Machine-learning estimates, not calculations

[surrogate r2SCAN+rVV10] I41/amd Sn(101) on Fddd BaAu2P4(011) (remark: this method failed a lab check: work of separation): W_sep = 1.01 J/m²
[surrogate r2SCAN+rVV10] cobalt distannide (100) (I4/mcm)/Nb3B4(001) (Immm): W_sep = 2.92 J/m²
[surrogate r2SCAN+rVV10] niobium nitride (10-12) (P-6m2)/molybdenum disilicide (110) (I4/mmm): W_sep = 3.69 J/m²
[surrogate r2SCAN+rVV10] Pmmn CuTe(001) on C2/m NbSb2(10-1): W_sep = 0.32 J/m²
[surrogate r2SCAN+rVV10] YGe3(010) (Cmcm)/platinum manganese (101) (P4/mmm): W_sep = 2.92 J/m²
[surrogate r2SCAN+rVV10] CuPN2(101) (I-42d)/BaAgP(10-10) (P63/mmc): W_sep = 1.93 J/m²
[surrogate r2SCAN+rVV10] lithium(110) in contact with hafnium nitride (110) (remark: this method has passed no lab check, and failed one on pairs that react): W_sep = 2.42 J/m²
[surrogate r2SCAN+rVV10] cobalt(111) (Fm-3m)/molybdenum disilicide (110) (I4/mmm): W_sep = 4.23 J/m²
[surrogate r2SCAN+rVV10] niobium(110) in contact with zinc aluminate (001) (remark: this method failed a lab check: a work of adhesion's change between two substrates): W_sep = 1.61 J/m²
[surrogate r2SCAN+rVV10] magnesium hydride (101) (P42/mnm)/tantalum borate (110) (I41/amd): W_sep = 2.11 J/m²
[surrogate r2SCAN+rVV10] I41md TaP(101) on F-43m ZnSe(110) (remark: this method failed a lab check: work of separation): W_sep = 1.08 J/m²
[surrogate r2SCAN+rVV10] TbHg(111) (Pm-3m)/vanadium aluminum carbide (0001) (P63/mmc): W_sep = 3.3 J/m²
[surrogate r2SCAN+rVV10] Cmcm Fe3Al2Si4(010) on Fm-3m RbI(110) (remark: this method failed a lab check: work of separation): W_sep = 0.46 J/m²
[surrogate r2SCAN+rVV10] zinc aluminate (100) (Fd-3m)/neodymium disulfide (010) (P21/c): W_sep = 1.84 J/m²
[surrogate r2SCAN+rVV10] strontium hafnate (010) (Pnma)/barium titanate (11-20) (R3m): W_sep = 1.47 J/m²
[surrogate r2SCAN+rVV10] lanthanum aluminate (110) (Pm-3m)/zinc silicon nitride (010) (Pna21): W_sep = 2.05 J/m²